According to ML-r²SCAN, CaBiSr$_2$O$_6$ [Fm$\bar{3}$m, cubic] has a plasma frequency of 1.5 eV.

At the ML-r²SCAN level, Ir$_3$Ga$_6$Al$_{14}$La$_3$ [P$\bar{1}$, triclinic] shows a plasma frequency of 3.0 eV.